Task: estimate the ML-r²SCAN+rVV10 with HSE06 band edges result for a palladium atom occupying a cadmium lattice site in Ag2CdSnSe2S2 [Fmm2] (remark: further charges may be stable).
Answer: transition level above valence band (+1/0) 0.13 eV

Task: estimate the ML-r²SCAN with HSE06 band edges result for a chlorine atom occupying a selenium lattice site in La2Ag2O2TeSe [P4mm] (remark: further charges may be stable).
Answer: transition level above valence band (+1/0) 1.63 eV

Task: estimate the ML-r²SCAN+rVV10 with HSE06 band edges result for a strontium atom occupying a silver lattice site in AgInGeTe4 [I-4] (remark: further charges may be stable).
Answer: transition level above valence band (+1/0) 1.20 eV

Task: estimate the ML-DD-RSH-CAM result for a missing oxygen atom in TlScO3 [R3c] (remark: further charges may be stable).
Answer: transition level above valence band (+1/0) 2.78 eV

Task: estimate the ML-HSE result for an astatine atom occupying a fluorine lattice site in ScFe5OF12 [P21/m] (remark: further charges may be stable).
Answer: transition level above valence band (+1/0) 0.68 eV

Task: estimate the ML-HSE result for Hf vacancy in SrGa2Hf2O8 [Pnc2] (remark: further charges may be stable).
Answer: transition level above valence band (+1/0) 1.37 eV

Task: estimate the ML-HSE result for a magnesium atom occupying an indium lattice site in HgIn4As4Se [R3m] (remark: further charges may be stable).
Answer: transition level above valence band (+1/0) 0.01 eV

Task: estimate the ML-r²SCAN with HSE06 band edges result for S on Ga's site in Ba2YGaS5 [P-1] (remark: further charges may be stable).
Answer: transition level above valence band (+1/0) 1.03 eV

Task: estimate the ML-r²SCAN with HSE06 band edges result for a magnesium atom occupying a copper lattice site in cuprite Cu2O (remark: further charges may be stable).
Answer: transition level above valence band (+1/0) 1.66 eV

Task: estimate the ML-HSE result for interstitial Ga in Mg2GaPN4 [I-4] (remark: further charges may be stable).
Answer: transition level above valence band (+1/0) 4.06 eV

Task: estimate the ML-r²SCAN with HSE06 band edges result for Si on Sn's site in Sn3SiO8 [Immm] (remark: further charges may be stable).
Answer: transition level above valence band (+1/0) 0.68 eV

Task: estimate the ML-HSE result for a lanthanum atom occupying a strontium lattice site in BaSr2O3 [Immm] (remark: further charges may be stable).
Answer: transition level above valence band (+1/0) 3.99 eV

Task: estimate the ML-r²SCAN with HSE06 band edges result for a hafnium atom occupying a terbium lattice site in tetragonal TbPO4 (remark: further charges may be stable; 4f levels left out).
Answer: transition level above valence band (+1/0) 5.93 eV

Q: What does ML-HSE give for a lutetium atom occupying a calcium lattice site in baghdadite (Ca3ZrSi2O9) (remark: further charges may be stable)?
A: The transition level above valence band (+1/0) is 5.46 eV.

Task: estimate the ML-HSE result for an oxygen antisite on the barium site in ordered Ba0.4Ca0.6O [P21/m] (remark: further charges may be stable).
Answer: transition level above valence band (+1/0) 0.52 eV

Task: estimate the ML-r²SCAN with HSE06 band edges result for a sulfur atom occupying a nitrogen lattice site in BaHfN2 [P4/nmm] (remark: further charges may be stable).
Answer: transition level above valence band (+1/0) 2.27 eV

Task: estimate the ML-r²SCAN with HSE06 band edges result for a magnesium atom occupying a gallium lattice site in Sr6Y2Ga4O15 [C2] (remark: further charges may be stable).
Answer: transition level above valence band (+1/0) 0.85 eV

Task: estimate the ML-r²SCAN with HSE06 band edges result for Al on Ge's site in GeO2 [Pbcn] (remark: further charges may be stable).
Answer: transition level above valence band (+1/0) 0.34 eV

Q: What does ML-r²SCAN with HSE06 band edges give for a fluorine atom occupying an oxygen lattice site in Li4UO5 [I4/m] (remark: further charges may be stable)?
A: The transition level above valence band (+1/0) is 2.59 eV.

Task: estimate the ML-r²SCAN with HSE06 band edges result for an antimony atom occupying a germanium lattice site in Zn2Ge [Fm-3m] (remark: further charges may be stable).
Answer: transition level above valence band (+1/0) 0.43 eV

Q: What does ML-r²SCAN+rVV10 with HSE06 band edges give for a rubidium interstitial in Rb4Ag2BiSb [Amm2] (remark: further charges may be stable)?
A: The transition level above valence band (+1/0) is 1.52 eV.

Q: What does ML-r²SCAN with HSE06 band edges give for a lanthanum atom occupying a calcium lattice site in monoclinic CaGa2O4 (remark: further charges may be stable)?
A: The transition level above valence band (+1/0) is 4.86 eV.

Task: estimate the ML-r²SCAN+rVV10 with HSE06 band edges result for a missing arsenic atom in Ca2ZnBiAs [P21/m] (remark: further charges may be stable).
Answer: transition level above valence band (+1/0) 0.57 eV

Task: estimate the ML-HSE result for a silicon antisite on the oxygen site in Sr12Si3GeO4 [P-1] (remark: further charges may be stable).
Answer: transition level above valence band (+1/0) 0.25 eV

Q: What does ML-HSE give for a missing carbon atom in TlGd(CO3)2 [I4mm] (remark: further charges may be stable)?
A: The transition level above valence band (+1/0) is 1.14 eV.

Task: estimate the ML-HSE result for a tellurium atom occupying a bromine lattice site in Ca6P2NBr3 [C2/m] (remark: further charges may be stable).
Answer: transition level above valence band (+1/0) 0.25 eV

Task: estimate the ML-r²SCAN+rVV10 with HSE06 band edges result for an antimony atom occupying a germanium lattice site in BaGeS2 [Cmcm] (remark: further charges may be stable).
Answer: transition level above valence band (+1/0) 0.82 eV

Task: estimate the ML-DD-RSH-CAM result for a missing oxygen atom in C14H20O3 [P-1] (remark: further charges may be stable).
Answer: transition level above valence band (+1/0) 1.89 eV

Task: estimate the ML-HSE result for a fluorine atom occupying an oxygen lattice site in Sr2CoTaO6 [Fm-3m] (remark: further charges may be stable).
Answer: transition level above valence band (+1/0) 2.52 eV

Q: What does ML-r²SCAN+rVV10 with HSE06 band edges give for Zr on Pb's site in PbO [P4/nmm] (remark: further charges may be stable)?
A: The transition level above valence band (+1/0) is 1.82 eV.

Q: What does ML-DD-RSH-CAM give for a silicon atom occupying a gallium lattice site in ordered Ga0.75Al0.25Sb [P-43m] (remark: further charges may be stable)?
A: The transition level above valence band (+1/0) is 1.11 eV.